# Estimates from a network trained on simulations for possibly hypothetical materials

ML-r2SCAN run on tetragonal Sr2RbK2CsF8 (space group No. 107) finished: CBM effective mass = 0.6 m0
ML-r2SCAN run on monoclinic YNa5O5 (space group No. 12) finished: CBM effective mass = 0.7 m0
ML-r²SCAN+rVV10 run on Se9H15NS8 (space group P21) finished: CBM effective mass = 2.1 m0
ML-r2SCAN run on monoclinic KF6H (space group No. 12) finished: CBM effective mass = 4 m0
ML-r²SCAN+rVV10 run on orthorhombic InNaRb2N2 (space group No. 72) finished: CBM effective mass = 0.24 m0
ML-r²SCAN+rVV10 run on triclinic HgTlCs6Ge3Br17F4 (space group No. 2) finished: CBM effective mass = 0.9 m0
ML-r²SCAN+rVV10 run on monoclinic GeAs2O7 (space group No. 14) finished: CBM effective mass = 0.5 m0
ML-r²SCAN+rVV10 run on Na3InF6 (space group R-3) finished: CBM effective mass = 0.6 m0
ML-HSE06 with spin–orbit coupling run on Mg4BeZn11Cd3S19 (space group I-42m) finished: CBM effective mass = 0.25 m0
ML-r2SCAN run on triclinic In3Cd2MgI15 (space group No. 2) finished: CBM effective mass = 0.7 m0
ML-r2SCAN run on InNpO4 (space group C2/c) finished: CBM effective mass = 7 m0
ML-r²SCAN+U run on cubic WSnPb2O6 (space group No. 225) finished: CBM effective mass = 0.7 m0
ML-r²SCAN+rVV10 run on RbSi3B3 (space group Pmc21) finished: CBM effective mass = 0.4 m0
ML-r²SCAN+U run on hexagonal CoZn4Mn7P2O24 (space group No. 186) finished: CBM effective mass = 4 m0
ML-r²SCAN+rVV10 run on Zn2S3 (space group Pna21) finished: CBM effective mass = 0.7 m0
ML-r²SCAN+rVV10 run on orthorhombic Ta2O5 (space group No. 55) finished: CBM effective mass = 0.8 m0
ML-r2SCAN run on Cs2BiIO6 (space group Fm-3m) finished: CBM effective mass = 0.3 m0
ML-r2SCAN run on monoclinic Ti3ScBi3O12 (space group No. 7) finished: CBM effective mass = 1.5 m0
ML-HSE06 with spin-orbit coupling where it matters, over all directions run on TiBi2O5 (space group Cmce) finished: CBM effective mass = 0.6 m0
ML-r2SCAN run on triclinic AlK7H10 (space group No. 2) finished: CBM effective mass = 0.8 m0
ML-r2SCAN run on FrRb3Na4Zr4O12 (space group I4mm) finished: CBM effective mass = 0.6 m0
ML-HSE06 with spin-orbit coupling where it matters, over all directions run on orthorhombic ZnLu2BaN2O2 (space group No. 26) finished: CBM effective mass = 0.5 m0
ML-r²SCAN+U+rVV10 run on orthorhombic C3H9F6Fe3O2Cr2 (space group No. 17) finished: CBM effective mass = 10 m0
ML-r2SCAN run on orthorhombic InSrH5 (space group No. 71) finished: CBM effective mass = 0.4 m0
ML-r2SCAN run on orthorhombic Rb4K4HClO24 (space group No. 41) finished: CBM effective mass = 10 m0
ML-r²SCAN+rVV10 run on triclinic RhLaTeO6 (space group No. 2) finished: CBM effective mass = 3 m0
ML-r²SCAN+U run on triclinic CrV5P6O24 (space group No. 1) finished: CBM effective mass = 29 m0
ML-r2SCAN run on rhombohedral Sr8Gd4Te12IrO5 (space group No. 146) finished: CBM effective mass = 4 m0
ML-r²SCAN+U run on tetragonal W3Cu4Y3O14 (space group No. 88) finished: CBM effective mass = 2.1 m0
ML-r²SCAN+rVV10 run on Ba9AgAs3HCl11 (space group P-3m1) finished: CBM effective mass = 0.8 m0
ML-r2SCAN run on trigonal Ca2BaO3 (space group No. 143) finished: CBM effective mass = 0.7 m0
ML-r²SCAN+rVV10 run on trigonal Mg5S4Se (space group No. 156) finished: CBM effective mass = 0.3 m0